Machine-learning estimates (not first-principles results).

[ML-r²SCAN+rVV10] TaBaRbSe4 [P21/m]: ρ = 5.14 g/cm^3